Estimates for ideal, clean interfaces

{"formula": "CuAu3 (100) on top of MgB2 (10-11)", "xc": "surrogate r2SCAN+rVV10", "W_sep [J/m^2]": 2.73}
{"formula": "Immm V3B4(001) on Im-3m Cr(110)", "xc": "surrogate r2SCAN+rVV10", "W_sep [J/m^2]": 4.58}
{"formula": "Ir2Si (100) on top of CaF2 (111)", "xc": "surrogate r2SCAN+rVV10", "remark": "this method failed a lab check: work of separation", "W_sep [J/m^2]": 0.43}
{"formula": "AuZn (110) on top of Y2BiO2 (103)", "xc": "surrogate r2SCAN+rVV10", "W_sep [J/m^2]": 1.3}
{"formula": "P-6m2 WC(10-10) on Pa-3 PtAs2(100)", "xc": "surrogate r2SCAN+rVV10", "remark": "this method failed a lab check: work of separation", "W_sep [J/m^2]": 2.17}
{"formula": "P63/mmc Co(10-11) on C2/m ZnV2O6(001)", "xc": "surrogate r2SCAN+rVV10", "remark": "this method failed a lab check: work of separation", "W_sep [J/m^2]": 1.68}
{"formula": "Pm-3m YbPd(110) on P3121 BeF2(10-10)", "xc": "surrogate r2SCAN+rVV10", "remark": "this method failed a lab check: work of separation", "W_sep [J/m^2]": 1.18}
{"formula": "Pnnm CrB4(100) on I41/amd Sn(100)", "xc": "surrogate r2SCAN+rVV10", "W_sep [J/m^2]": 2.96}
{"formula": "Ru (0001) on top of V3Ge (100)", "xc": "surrogate r2SCAN+rVV10", "W_sep [J/m^2]": 5.23}
{"formula": "CoSn2 (100) on top of Cu2ZnGeSe4 (101)", "xc": "surrogate r2SCAN+rVV10", "remark": "this method failed a lab check: work of separation", "W_sep [J/m^2]": 1.05}
{"formula": "Fm-3m Au(111) on Fm-3m K2PtCl6(111)", "xc": "surrogate r2SCAN+rVV10", "remark": "this method failed a lab check: work of separation", "W_sep [J/m^2]": 0.5}
{"formula": "Fm-3m Al(110) on Pm-3m LuMg(100)", "xc": "surrogate r2SCAN+rVV10", "W_sep [J/m^2]": 2.76}